ML-r2SCAN gives Al6CoSi2 (space group R3m) an estimated band gap of 0.00 eV.

ML-r2SCAN predicts that Zn8Ta9Sr6K6 (space group C2) has an estimated band gap of 0.00 eV.

ML-r2SCAN+rVV10 predicts that CsKMgCdBi2 (space group P-1) has an estimated band gap of 0.29 eV.

ML-r2SCAN+U predicts that InCr2Cs2F11 (space group Pmm2) has an estimated band gap of 3.56 eV.

ML-r2SCANh predicts that Re3CoO12 (space group R3) has an estimated band gap of 3.66 eV.

ML-r2SCANh gives Si4B2NClO8 (space group Pnma) an estimated band gap of 5.56 eV.

ML-r2SCAN gives Rb2HSiO4·2H2O (space group P2_1/c) an estimated band gap of 5.22 eV.

ML-r2SCAN gives CaSc3B4O12 (space group R32) an estimated band gap of 0.00 eV.

ML-r2SCAN predicts that Pt3Rh2Nb3 (space group Pmmm) has an estimated band gap of 0.00 eV.

ML-TASK gives SnMgCu2SeS3 (space group Cm) an estimated band gap of 1.00 eV.

ML-r2SCAN gives AlMoV14 (space group P4/mmm) an estimated band gap of 0.00 eV.

ML-r2SCAN+rVV10 predicts that SrLiK2Cl5 (space group Cmc2_1) has an estimated band gap of 5.73 eV.

ML-r2SCAN+rVV10 gives Pd5Ni2GaSe11 (space group Cc) an estimated band gap of 0.00 eV.

ML-r2SCAN gives Ti2Ta7Hf5N9 (space group P-1) an estimated band gap of 0.00 eV.

ML-r2SCAN gives CuSc3 (space group R-3m) an estimated band gap of 0.00 eV.

ML-r2SCAN+rVV10 gives Bi4La4Sb4As3P (space group C222_1) an estimated band gap of 0.00 eV.

ML-r2SCAN predicts that Pd2SO3 (space group Pa-3) has an estimated band gap of 0.06 eV.

ML-r2SCAN gives Sr3Zn9Fe2Mo (space group P3m1) an estimated band gap of 0.00 eV.

ML-r2SCAN+rVV10 predicts that Ti3TeSO11 (space group P2_1) has an estimated band gap of 2.71 eV.

ML-r2SCAN+rVV10 gives Al2GaRbCl8 (space group R-3) an estimated band gap of 4.92 eV.

ML-r2SCAN gives NaRb12 (space group Im-3) an estimated band gap of 0.00 eV.

ML-r2SCAN+rVV10 gives CaSi2O5 (space group P4/nmm) an estimated band gap of 5.22 eV.

ML-r2SCAN gives WZrO4 (space group I-4m2) an estimated band gap of 0.00 eV.

ML-PBEsol predicts that CaMnAl4Ge8Pt8 (space group Cmc21) has an estimated band gap of 0.00 eV.

ML-r2SCAN gives InCuPd4 (space group C2/m) an estimated band gap of 0.00 eV.

ML-r2SCAN gives elpasolite BiKCs2F6 an estimated band gap of 5.45 eV.

ML-r2SCAN gives La2MnPd3P4 (space group P-4m2) an estimated band gap of 0.00 eV.

ML-r2SCAN gives GaPbCsF6 (space group Pmma) an estimated band gap of 5.43 eV.

ML-r2SCAN predicts that SnZn2Ca6 (space group Fmmm) has an estimated band gap of 0.00 eV.

ML-TASK predicts that TiGdO3F (space group P2_1/c) has an estimated band gap of 4.03 eV.

ML-r2SCAN gives Ti6CoNi (space group R-3m) an estimated band gap of 0.00 eV.

ML-r2SCAN+rVV10 gives ZnK2Cl4 (space group Pnma) an estimated band gap of 5.27 eV.